Machine-learning estimates, not calculations

## α-Al2O3, Ca on Al's site next to P on Al's site
ML-estimated HSE06 results
remark: shallow levels aren't counted
transition level above valence band (+1/-1): 5.3 eV

## monoclinic ZrO2 (space group P21/c), In on Zr's site next to Mg on Zr's site
ML-predicted HSE06 results
remark: shallow levels aren't counted
position of the +1/0 level above the VBM: 0.57 eV